Estimates, from a fitted model

Each compound, then its ML-estimated band gap [electron-volts]
K2Bi7.36Pr0.64Se13 = 0.55
InY3Cl12 = 5.4
Bi4Se4I3Cl = 1.3
In2BV3O12 = 2.9
YbBSeTe2 = 0.8
Yb3Sb3SePtO13 = 2.7
RhRbO2 = 1.8
Li0.2Te2.8Ga1.8 = 1.2